Surrogate-model predictions

We ran surrogate r2SCAN+rVV10 on PtSn<sub>2</sub> (111)/Ir<sub>3</sub>Si (110) and found that its interfacial work of separation is 3.07 J m-2.
We ran surrogate r2SCAN+rVV10 on Cmcm BaPd(010) on F-43m YPtSb(110) (remark: this method failed a lab check: work of separation) and found that its interfacial work of separation is 1.26 J m-2.
We ran surrogate r2SCAN+rVV10 on YB<sub>12</sub> (100)/Ti<sub>5</sub>Si<sub>3</sub> (10-10) and found that its interfacial work of separation is 4.55 J m-2.
When CaAg (111)/V<sub>2</sub>C (110) is calculated with surrogate r2SCAN+rVV10, the interfacial work of separation is 2.15 J m-2.
When IrO<sub>2</sub> (101)/Hf (0001) is calculated with surrogate r2SCAN+rVV10, the interfacial work of separation is 6.47 J m-2.
When Pd (110)/Ti<sub>3</sub>AlC (111) is calculated with surrogate r2SCAN+rVV10, the interfacial work of separation is 5.01 J m-2.
When CaAg (111)/TaNi<sub>2</sub> (001) is calculated with surrogate r2SCAN+rVV10, the interfacial work of separation is 2.66 J m-2.
When Pm-3m PrMg(100) on F-43m AlP(100) is calculated with surrogate r2SCAN+rVV10 (remark: this method failed a lab check: work of separation), the interfacial work of separation is 2.91 J m-2.
We ran surrogate r2SCAN+rVV10 on Ti<sub>2</sub>C (111)/LaCd (111) and found that its interfacial work of separation is 2.52 J m-2.
We ran surrogate r2SCAN+rVV10 on Zr<sub>3</sub>Al<sub>3</sub>C<sub>5</sub> (0001)/LaRh (111) and found that its interfacial work of separation is 2.43 J m-2.
When BaCu<sub>2</sub>O<sub>2</sub> (001)/BiOF (001) is calculated with surrogate r2SCAN+rVV10, the interfacial work of separation is 0.71 J m-2.
We ran surrogate r2SCAN+rVV10 on Sc<sub>3</sub>InN (100)/Cu<sub>2</sub>O (110) (remark: this method failed a lab check: work of separation) and found that its interfacial work of separation is 2.57 J m-2.
We ran surrogate r2SCAN+rVV10 on NbAs<sub>2</sub> (10-1)/rhombohedral InSe (0001) (remark: this method failed a lab check: work of separation) and found that its interfacial work of separation is 0.27 J m-2.
When NbIr<sub>3</sub> (110)/ZrSe<sub>3</sub> (101) is calculated with surrogate r2SCAN+rVV10 (remark: this method failed a lab check: work of separation), the interfacial work of separation is 2.6 J m-2.
We ran surrogate r2SCAN+rVV10 on Hf (10-11)/Ni (100) and found that its interfacial work of separation is 5.07 J m-2.
When AcH<sub>2</sub> (111)/PtAl (100) is calculated with surrogate r2SCAN+rVV10, the interfacial work of separation is 2.09 J m-2.
We ran surrogate r2SCAN+rVV10 on LiF (100)/K<sub>2</sub>UO<sub>4</sub> (001) and found that its interfacial work of separation is 0.36 J m-2.
When TaB (010)/Mo<sub>3</sub>Si (100) is calculated with surrogate r2SCAN+rVV10, the interfacial work of separation is 5.05 J m-2.
We ran surrogate r2SCAN+rVV10 on Ca (111)/LaPb<sub>3</sub> (100) and found that its interfacial work of separation is 1.58 J m-2.
When Mo<sub>3</sub>Ge (100)/Ti (0001) is calculated with surrogate r2SCAN+rVV10, the interfacial work of separation is 5 J m-2.
We ran surrogate r2SCAN+rVV10 on Fd-3m LaNi2(100) on R3m MoS2(0001) (remark: this method failed a lab check: work of separation) and found that its interfacial work of separation is 1.37 J m-2.
We ran surrogate r2SCAN+rVV10 on tetragonal MoO<sub>2</sub> (100)/PdCu<sub>3</sub> (110) and found that its interfacial work of separation is 1.39 J m-2.
When Pb(111) on Pd2Si(10−11) (Fe2P structure) is calculated with surrogate r2SCAN+rVV10 (remark: this method has passed no lab check, and failed one on pairs that react), the interfacial work of separation is 1.63 J m-2.
We ran surrogate r2SCAN+rVV10 on Pa (110)/Li<sub>3</sub>NbO<sub>4</sub> (110) (remark: this method failed a lab check: work of separation) and found that its interfacial work of separation is 2.28 J m-2.
We ran surrogate r2SCAN+rVV10 on Ru<sub>7</sub>B<sub>3</sub> (10-10)/Nb<sub>3</sub>Au (100) and found that its interfacial work of separation is 5.08 J m-2.
We ran surrogate r2SCAN+rVV10 on VTc (111)/Cr<sub>5</sub>B<sub>3</sub> (112) and found that its interfacial work of separation is 5.28 J m-2.
We ran surrogate r2SCAN+rVV10 on B<sub>6</sub>As (0001)/ZnO<sub>2</sub>H<sub>2</sub> (001) and found that its interfacial work of separation is 2.6 J m-2.
We ran surrogate r2SCAN+rVV10 on Ta<sub>3</sub>B<sub>2</sub> (110)/V<sub>2</sub>AlC (10-10) and found that its interfacial work of separation is 3.15 J m-2.
We ran surrogate r2SCAN+rVV10 on ZrTe (11-20)/RuO<sub>2</sub> (110) and found that its interfacial work of separation is 3.77 J m-2.
When perovskite CaSnO<sub>3</sub> (010)/CdF<sub>2</sub> (110) is calculated with surrogate r2SCAN+rVV10, the interfacial work of separation is 1.56 J m-2.
When I4/mmm VNi3(001) on C2/m Nb2Se(001) is calculated with surrogate r2SCAN+rVV10, the interfacial work of separation is 2.61 J m-2.
We ran surrogate r2SCAN+rVV10 on monoclinic HfO<sub>2</sub> (10-1)/LiZnN (100) and found that its interfacial work of separation is 1.89 J m-2.